Neural-network predictions for real and hypothetical materials (not calculations)

[ML-r2SCAN+rVV10] Ag3BiSe4 (C2/m), (201) surface: work function φ = 5.12 eV
[ML-DFT-r2SCAN] monoclinic ZrAs2O7 (zirconium pyroarsenate) (C2), (001)-oriented surface: VBM depth below vacuum = 8.42 eV
[ML-r2SCAN+rVV10] tetragonal LaPdAs2 (P4/nmm), single Pd ↔ As site swap, charge: 0: energy required to interchange two atoms on nearby lattice sites = 1.50 eV
[ML-DFT-r2SCAN] rhombohedral Ti2InPt3 (R-3m), (11-23)-oriented surface: surface energy γ = 1.47 J/m^2
[ML-r2SCAN+rVV10 with HSE06 band edges] Zn(0001) on Al-ended LiAlO2(101) (γ-LiAlO2 structure): n-type Schottky barrier = 2.74 eV
[ML-DD-RSH-CAM] monoclinic CaCdSi2P4 (C2/c), Vac_P center (remark: further charges may be stable): charge-state transition level (+1/0) referenced to the VBM = 0.92 eV
[ML-r2SCAN+rVV10 with HSE06 band edges] TaS2/monolayer SnSe contact (remark: this method failed a lab check): n-type Schottky barrier = 1.57 eV
[ML-DFT-r2SCAN] tetragonal Zn5Pt4Au (P4/mmm): predicted energy gap = 0.00 eV
[ML-HSE06 on a learned potential's paths] BaAlF5 (P21/c), F migration by the interstitial mechanism, charge: -1, path: the easiest: barrier height for migration = 0.09 eV
[ML-HSE06 with spin–orbit coupling] In0.1875Ga0.8125As/Al0.625Ga0.375As on GaAs(001) (remark: this method failed a lab check): VBM of In0.1875Ga0.8125As relative to Al0.625Ga0.375As = 0.44 eV
[ML-DFT-r2SCAN] orthorhombic SrPt5Ge2 (Immm): ΔEf = -0.67 eV per atom
[ML-r2SCAN with HSE06 band edges] orthorhombic La2TeO6 (lanthanum orthotellurate) (Pca21), F_Te center, growth conditions giving the lowest defect formation energy (remark: further charges may be stable): formation energy (EF = Eg/2) = 5.19 eV
[ML-DFT-r2SCAN] orthorhombic Be2GaGe2N5 (Cmc21): hole eff. mass = 1.18 mₑ
[ML-DFT-r2SCAN] amorphous Si50Ti31Al19 oxynitride with 21% N (remark: a learned potential made the glass): energy of formation per atom = -2.54 eV per atom
[an ML model of a dielectric-dependent hybrid with spin–orbit coupling] interface of SrHfO3 with AgNb0.5Ta0.5O3, coherently strained to (001)-oriented Ba0.5Pb0.5TiO3 (remark: this method failed a lab check): CBM of AgTa0.5Nb0.5O3 relative to SrHfO3 = -2.60 eV
[ML-r2SCAN+U] triclinic ZnW2CrO6 (P1) (remark: without LO-TO splitting): highest optical phonon frequency at Γ = 727 1/cm
[ML-r2SCAN with HSE06 band edges] triclinic BaSiO3 (barium metasilicate) (P-1), Nb_Si center (remark: further charges may be stable): charge-state transition level (0/-1) referenced to the VBM = 5.17 eV
[ML-DFT-r2SCAN] amorphous As50Sn26Se24 (remark: a learned potential made the glass): static dielectric constant ε0 = 25.6
[ML-DFT-r2SCAN] InAlP2 (001) with a TiS overlayer: interfacial energy σ = 0.61 J/m^2
[ML-r2SCAN+rVV10] monoclinic LaTe2O7(O3) (P21/m): predicted energy gap = 0.45 eV
[ML-r2SCAN+rVV10] TiN (110)/monolayer α-In2Se3 (octahedral In down) contact: ideal work of separation (unrelaxed) = 3.06 J/m^2
[ML-DFT-r2SCAN] Ac6TcO12 (R-3), (10-10) surface: surface energy γ = 0.82 J/m^2
[ML-DFT-PBEsol] FeCoN (C2/m): bulk modulus = 239 GPa
[ML-DFT-r2SCAN] triclinic ErInO3 (P1): ΔEf = -2.88 eV per atom